ML-r2SCAN+rVV10 predicts that Pnma PtSi(011) on I-42d CuGaSe2(110) has an interface dipole potential of 0.28 eV.
ML-r2SCAN+rVV10 predicts that La4 O2 Se1 Sn1 (P2/m) (remark: probably metallic, and in good metals electrons carry most of the heat) has a glass limit of κ_lat of 0.596 W/m·K.
ML-r2SCAN meta-GGA predicts that Cr1 O6 S1 Sr1 (C2) has an energy separation to the next valence band of the same spin of 0.224 eV.
ML-r2SCAN+rVV10 shifted to the HSE06 gap gives Rb2 Te6 U1 Y2 (C2/m) a 589 nm absorption coefficient due to k-conserving transitions of 0.1 per μm.
ML-HSE06 hybrid DFT predicts that Ca1 La4 O1 S6 (P6₃mc) has a linear birefringence of 0.030.
ML-r2SCAN meta-GGA gives Ca2CuIrC2 (Pmmm) a best-axis ρλ of 9.9 ×10⁻¹⁶ Ω m².
ML-r2SCAN meta-GGA predicts that Ba1 Pd4 Sn12 (Im3̄) has a reflectance at a wavelength of 550 nm of 65.8 %.
ML-HSE06 hybrid DFT gives Ba2 La4 O18 Ti5 (R3m) a predicted minimum direct band gap with spin-orbit coupling of 4.12 eV.
ML-r2SCAN+U shifted to the HSE06 gap predicts that Mn1 O5 P1 (C2/c) has a Δn at 589 nm of 0.66.
ML-HSE06 hybrid DFT gives substitutional In on the Sb site (In_{Sb}) in cubic CsK₂Sb (remark: further charges may be stable) an Ec − ε(0/−) of 0.59 eV.
ML-r2SCAN+rVV10 gives the ScB₂(101̄1)/MgO(100) interface an interface dipole potential of 1.57 eV.
ML-r2SCAN shifted to the HSE06 gap predicts that O4 Ru2 Sr1 (Fmmm) has a predicted E_onset − Eg of 0.113 eV.